All results below come from a machine-learned surrogate that estimates what the named method would give; none is a calculation or measurement. Some random noise has been added.

Next is the Al-Sn pair (Al_i–Sn_Ge) in zinc-blende Si0.5Ge0.5 (F-43m, ordered alloy), where ML-predicted HSE puts the binding energy of the complex for neutral defects (isolated defects minus complex) at 0.7 eV.
The ML-predicted HSE value of the binding energy (neutral defects, positive = bound) for interstitial C next to interstitial Sc in zinc-blende SiGe (F-43m, an ordered alloy) is 2.1 eV.
As for the complex formed by the Zr interstitial and a substitutional Mo impurity at the W site in 2H-tungsten diselenide, the association energy for neutral pair from neutral constituents (positive if bound) with ML-predicted HSE comes out at 1.6 eV.
Note that the ML-predicted r²SCAN segregation energy (best interface site versus semiconductor bulk, negative values favour pile-up) for the aluminum-on-Si substitution at an interface site in the Pt/SiGe(110) stack (remark: an idealized interface) is -0.7 eV.
The ML-predicted HSE value of the binding energy (positive if they attract) (between neutral defects) for the Ta_i–Br_Se pair in ZnSe is 0.0 eV.
Within the ML-predicted HSE approximation, the neutral-pair binding energy (positive when the pair is more stable than its separate neutral parts) for the nickel adatom and the W_Mo substitutional defect side by side in MoSe2 monolayer takes the value about 1.2 eV.
In ML-predicted r2SCAN+rVV10, the work of separation (relaxed separated slabs minus the joined interface, per unit area, with the impurity on its preferred side) associated with B-ended aluminium diboride-structured TiB2(0001) coated with Au(111), with nitrogen at a coverage of 1/4 ML at the boundary (remark: this method has passed no lab check, and failed one on pairs that react) is 1.2 J/m².
Applied to Al3Sc(111)/molybdenum disilicide-structured WSi2(001) with a sheet density of 4.9e14 carbon atoms per cm² between film and substrate (remark: this method has passed no lab check, and failed one on pairs that react), ML-predicted r2SCAN+rVV10 gives the work of separation after relaxation as 2.6 J/m².
According to ML-predicted HSE, the pair binding energy for neutral pair from neutral constituents (isolated defects minus complex) for a pair made of a substitutional Sn dopant and a substitutional Nb dopant in Ge equals 0.7 eV.
In this work, the binding energy of the complex for neutral pair from neutral constituents (isolated defects minus complex) for interstitial Ni next to interstitial Ni in diamond-cubic Ge (Fd-3m) at the ML-predicted HSE level is 0.5 eV.
The binding energy (positive if they attract) (between neutral defects) that ML-predicted HSE assigns to a vacant La site neighboring Pd replacing Al in rhombohedral AlLaO3 (#167) is 0.60 eV.
System: Si on Ge's site next to interstitial Zn in diamond-cubic Ge (Fd-3m); functional: ML-predicted HSE; pair binding energy for neutral defects (> 0 is attractive): about 0.4 eV.
Property: binding energy (positive if they attract) (between neutral defects); system: a complex of a native O interstitial and a vanadium interstitial defect in anatase (titania); ML-predicted HSE value: 3.5 eV.
